Estimates from a network trained on simulations for real and hypothetical materials:

With ML-r2SCAN+rVV10, we obtain for double-layer Mg2In2Te5 (remark: this method failed a lab check) a work of adhesion of 0.24 J/m^2.

With ML-r2SCAN+rVV10, we obtain for Sr3AsP2 [P-62m] a hole effective mass of 0.7 m_e.

Calculations on MoB2(01−12) with a Fe(110) overlayer with ML-r2SCAN+rVV10 (remark: this method failed a lab check) yield an interfacial work of separation of 4.1 J/m^2.

Calculations on Pnma TiSi(110) on P63mc AlN(10-10) with ML-r2SCAN+rVV10 with HSE06 band edges (remark: this method failed a lab check) yield an n-type Schottky barrier of 2.6 eV.

Calculations on amorphous Si76Cu24 oxide with ML-r2SCAN+rVV10 (remark: a learned potential made the glass) yield a formation energy of -2.7 eV per atom.

Calculations on the Al6CaNi (001) surface [#123] with ML-r²SCAN yield a workfunction of 3.4 eV.

Calculations on Mo2O6Ta [#113] with ML-r2SCAN+U yield a G-modulus of 96 GPa.

Calculations on I4/mmm La2O2Te(101) on Pm-3m ThTe(100) with ML-r2SCAN+rVV10 (remark: this method failed a lab check) yield an interfacial work of separation of 1.5 J/m^2.

With ML-r²SCAN, we obtain for CuPdTiZr [#99] a G-modulus of 58 GPa.

Calculations on a Na_Sr center in strontium tin oxide [#140] with ML-DD-RSH-CAM (remark: further charges may be stable) yield a (−/0) acceptor level above the valence band of 1.8 eV.

With ML-HSE06+SOC, we obtain for the junction between Si1−xGex (x = 0.1875) and Si, pseudomorphic on Hg0.25Zn0.75Se(001) (remark: this method failed a lab check) a valence-band edge of Si0.8125Ge0.1875 above that of Si of 0.1 eV.

Calculations on the (041) surface of TiSmMg2 [Cmcm] with ML-r²SCAN yield a workfunction of 3.3 eV.

With ML-r2SCAN+U+rVV10, we obtain for Cl7Tl3V [#8] (remark: without LO-TO splitting) a maximum zone-center phonon frequency (no LO-TO splitting) of 340 cm⁻¹.

With ML-HSE06+SOC, we obtain for the junction between Hg0.6875Zn0.3125S0.6875Te0.3125 and CdSe, pseudomorphic on ZnTe(001) (remark: this method failed a lab check) a conduction-band edge of CdSe above that of Hg0.6875Zn0.3125S0.6875Te0.3125 of 0.5 eV.

Calculations on O on C's site in Fe4CO4 [P-43m] with ML-DD-RSH-CAM (remark: further charges may be stable) yield a (−/0) acceptor level above the valence band of 2.4 eV.

With ML-r2SCAN with HSE06 band edges, we obtain for GaN(10-10) contacted by HfSi (remark: this method failed a lab check) an n-type Schottky barrier of 0.7 eV.

With ML-r2SCAN+rVV10, we obtain for monolayer WSSe (S side down) on Ru(10-10) a work per unit area to rigidly separate the interface of 1.5 J/m^2.

Calculations on Hf3Ti3Nb9SiTc2 [P-3m1] with ML-r²SCAN yield a plasma energy of 3.3 eV.

With ML-HSE06 on a learned potential's paths, we obtain for V_Sb migration in NbSb4 [#15] (path: the easiest) a diffusion energy barrier of 0.5 eV.

With ML-r2SCAN+rVV10, we obtain for Sn0.82In0.18Ox glass (remark: a learned potential made the glass) a modulus of elasticity in tension of 126 GPa.

With ML-r²SCAN, we obtain for O-terminated diamond(001) contacted by ScP an interface energy of -3.8 J/m^2.

With ML-r²SCAN, we obtain for Pt3Mg/a-ZrO2 (remark: a learned potential made the glass; this method failed a lab check) an effective work function of 4.6 eV.

Calculations on the Al13Co16Mn3Y3 (011) surface [#5] with ML-RPBE yield a hydrogen adsorption energy calculated with the RPBE functional of -0.7 eV.

With ML-r2SCAN+U, we obtain for BaCl7CuFe [#5] a G-modulus of 10 GPa.